{"compound": "ScZr3O", "space_group": "Pm-3m, no. 221", "method": "ML-r2SCAN, from the Fermi surface", "mean plasma frequency [eV]": 4.3}